These calculated values have been blurred a little, so none is exact.

The approximate HSE06 functional places the (-/2-) level's depth below the conduction band minimum for Al on Si's site next to a vacancy of Si in 4H-SiC (P63mc) (remark: Al_Si–v_Si(-1) can rearrange into a lower defect; Al_Si–v_Si can rearrange into a lower defect) at 0.59 eV.
With approximate HSE06, the (0/-) level's depth below the conduction band minimum for a S substitutional on O next to a S substitutional on O in monoclinic HfO<sub>2</sub> (P2<sub>1</sub>/c) (remark: a level of S_O–S_O may be missing) is about 0.88 eV.
For a C self-interstitial next to a substitutional N atom in cubic diamond (C), the (+/0) level's depth below the conduction band minimum expected from approximate HSE06 is about 4.18 eV.
With the approximate HSE06 functional, the (+/0) level's depth below the conduction band minimum for an interstitial F atom next to a Ga substitutional on In in bixbyite In<sub>2</sub>O<sub>3</sub> (remark: Ga_In–F_i(+1) can rearrange into a lower defect; Ga_In–F_i(+1) is lower with its parts further apart; Ga_In–F_i can rearrange into a lower defect) works out to 2.5 eV.
Question: For C on Si's site next to interstitial N in 4H-SiC (P63mc) (remark: C_Si–N_i(+2) can rearrange into a lower defect; the host may rearrange around C_Si–N_i(+2); C_Si–N_i(+1) can rearrange into a lower defect; the host may rearrange around C_Si–N_i(+1); C_Si–N_i can rearrange into a lower defect), what is the (2+/+) level's depth below the conduction band minimum in approximate HSE06? Answer: about 2.49 eV.
We report the approximate HSE06 (+/0) level's depth below the conduction band minimum for Mo on Ga's site in β-Ga2O3 (C2/m) as about 0.9 eV.
The (-/2-) level's depth below the conduction band minimum that approximate HSE06 assigns to an interstitial F atom next to a Mg substitutional on In in c-In<sub>2</sub>O<sub>3</sub> (remark: Mg_In–F_i can rearrange into a lower defect) is 1.7 eV.
Turning to an O vacancy defect next to a N substitutional on O in monoclinic ordered Hf<sub>0.5</sub>Zr<sub>0.5</sub>O<sub>2</sub> (Pc, an ordered alloy) (remark: the host may rearrange around N_O–v_O(+7); N_O–v_O(+7) may not be converged; N_O–v_O(+5) may not be converged; a level of N_O–v_O may be missing), the approximate HSE06 (7+/5+) level's depth below the conduction band minimum amounts to about 4.4 eV.
The table lists the approximate HSE06 (+/0) level's depth below the conduction band minimum for a Zn vacancy defect next to a Mg substitutional on Zn in wurtzite OZn as about 2.07 eV.
Method: approximate HSE06; property: (-/2-) level's depth below the conduction band minimum; structure: an O vacancy defect in zircon-type O<sub>4</sub>SiZr; value: about 0.72 eV.
Approximate HSE06 predicts the (+/0) level's depth below the conduction band minimum for Lu on Hf's site in HfO2 (Pca21) (remark: the host may rearrange around Lu_Hf(+1)) to be about 6.1 eV.
The approximate HSE06 functional places the (+/-) level's depth below the conduction band minimum for an interstitial H atom next to a Si substitutional on Hf in ferroelectric orthorhombic HfO<sub>2</sub> at about 2.16 eV.
This section concerns a Sc substitutional on Hf next to a La substitutional on Hf in polar orthorhombic HfO<sub>2</sub> (Pca2<sub>1</sub>) (remark: the host may rearrange around La_Hf–Sc_Hf(0)), whose (0/2-) level's depth below the conduction band minimum in approximate HSE06 is about 4.5 eV.
The approximate HSE06 prediction for the (+/0) level's depth below the conduction band minimum of an interstitial C atom next to a substitutional Zn atom in diamond cubic Si (remark: Zn_Si–C_i(+1) can rearrange into a lower defect; Zn_Si–C_i(+1) has rearranged away from the named sites; the host may rearrange around Zn_Si–C_i(+1); Zn_Si–C_i(0) can rearrange into a lower defect; Zn_Si–C_i(0) has rearranged away from the named sites; the host may rearrange around Zn_Si–C_i(0); Zn_Si–C_i can rearrange into a lower defect) is 0.88 eV.
